Approximate values from a learned model (not first-principles results)

Ni(111) on Ga-ended Ti2GaC(0001) (211 MAX structure)
functional: ML-r2SCAN+rVV10
remark: this method failed a lab check
work of separation: 3.97 J/m²